Approximate values: calculated results with some random noise added.

The short answer is that the approximate r2SCAN+rVV10 W$_{sep}$ for I4/mcm Hf2Ge(112) on Pm-3m VIr3(111) is 4.5 J/m^2.
The approximate r2SCAN minimum energy found with respect to the nearest pair for charge +2 and defect–defect distance 4.35 Å for a pair made of F at the O position and Hf at the Al position (FO–HfAl) in rhombohedral AlLaO$_3$ is -0.6 eV.
Within the approximate r2SCAN approximation, the impurity segregation energy (interface minus bulk GaN) for Sc in place of Al or Ga at the interface of Al0.25Ga0.75N on GaN(0001) (0.95×10¹⁴ per cm²) takes the value 0.02 eV.
Q: What is the approximate r2SCAN three-dimensional migration energy for vacancy-assisted diffusion of substitutional Sb on As sites in ordered zinc-blende In$_{0.5}$Ga$_{0.5}$As (q = +1)? A: about 2.5 eV.
With exchange and correlation described by approximate HSE06, the migration barrier along [0 1 0] for vacancy-assisted diffusion of substitutional C on O sites in θ-Al$_2$O$_3$ (q = -2) (remark: At the highest saddle the closed shell isn't the lowest electronic state) is about 4.26 eV.
The entry for the LaAl$_x$Sc$_{1-x}$O$_3$ (x = 0.25)–potassium tantalate heterointerface (substrate: SrTiO$_3$(001)) (remark: this method failed a lab check: barrier for electrons) records the approximate dielectric-dependent hybrid+SOC band offset CBM(KTaO$_3$) − CBM(LaAl$_{0.25}$Sc$_{0.75}$O$_3$) as about -2.8 eV.
Checked the approximate r2SCAN minimum energy found with respect to the nearest pair for charge +1 and defect–defect distance 4.37 Å for a pair made of B at the Al position and S at the N position (BAl–SN) in AlN and got about 0.83 eV.
The entry for a pair made of La at the Hf position and Ti at the Hf position (LaHf–TiHf) in HfSiO$_4$ (I4$_1$/amd, No. 141) records the approximate r2SCAN trap level E$_t$ − E$_v$ (-/2-) as about 3.3 eV.
For the metastable trap level E$_t$ − E$_v$ (0/-) of a pair made of Mg at the Hf position and Sn at the Hf position (MgHf–SnHf) in monoclinic HfO$_2$ (P2$_1$/c, No. 14), approximate r2SCAN yields about 1.02 eV.
In this work, the trap level E$_t$ − E$_v$ (2+/+) for Al on Zr's site next to a vacancy of O in monoclinic ZrO2 (P21/c) at the approximate HSE06 level is about 0.59 eV.
With the approximate HSE06+SOC functional, the band offset VBM(GaAs$_{0.375}$Sb$_{0.625}$) − VBM(In$_{0.25}$Al$_{0.75}$As$_{0.6875}$Sb$_{0.3125}$) for the GaAs$_{1-x}$Sb$_x$ (x = 0.625)–In$_{0.25}$Al$_{0.75}$As$_{0.6875}$Sb$_{0.3125}$ heterointerface (substrate: InAs$_{0.125}$P$_{0.875}$(001)) works out to 0.5 eV.
